Predictions of a model fitted to DFT (not first-principles results):

With ML-r2SCAN+rVV10, we obtain for the (1 0 0) surface of beryllium zinc telluride BeZn<sub>3</sub>Te<sub>4</sub> (P-43m) a specific surface energy of 0.62 J/m2. Calculations on BaHfO<sub>x</sub>N<sub>y</sub> glass (Ba:Hf = 80:20, O:N = 32:68) with ML-r²SCAN (remark: a learned potential made the glass) yield a static relative permittivity ε<sub>r</sub> of 18.2. Calculations on the manganese copper telluride Mn<sub>3</sub>Cu<sub>2</sub>Te<sub>8</sub> (C2/m) with ML-r2SCAN+rVV10 yield an E<sub>form</sub> of -0.25 eV/atom. Calculations on amorphous Si46Mg35Sr19 oxynitride with 9% N with an ML model of a learned potential yield a density of 3.11 g/cm^3. With ML-r²SCAN, we obtain for Ba<sub>5</sub>SrIn<sub>3</sub>Ni<sub>2</sub>Sn<sub>12</sub> (P3m1) an estimated bandgap of 0.00 eV. Calculations on the (2 0 -1) surface of magnesium gold fluoride MgAuF<sub>6</sub> (C2/c) (from the bulk band edges) with ML-HSE yield an IP of 10.48 eV. With ML-r²SCAN, we obtain for NaInSi<sub>2</sub>O<sub>6</sub> pyroxene (remark: without LO-TO splitting) a top zone-centre optical mode of 1074 1/cm. Calculations on CuInZrS3 (P21/m) with ML-r²SCAN yield a CBM effective mass of 0.85 m0. Calculations on the holmium aluminum boride HoAlB<sub>4</sub> (P6/mmm) with ML-r²SCAN yield a bulk resistivity at room temperature of 11.6 uOhm cm. Calculations on the (1 0 0) surface of C<sub>3</sub>H<sub>12</sub>Li<sub>2</sub>N<sub>6</sub>O<sub>7</sub>S (C2/c) (from the bulk band edges) with ML-HSE yield an IP of 6.94 eV. With ML-r²SCAN, we obtain for the strontium palladium oxide SrPdO<sub>2</sub> (Cmcm) a CBM effective mass of 1.22 m0. Calculations on La<sub>2</sub>CuSbSe<sub>5</sub> (Ima2) with ML-r2SCAN+rVV10 yield a direction-averaged phonon thermal conductivity of the isotopically pure crystal at 300 K from the Boltzmann transport equation with r2SCAN of 0.76 W/m-K.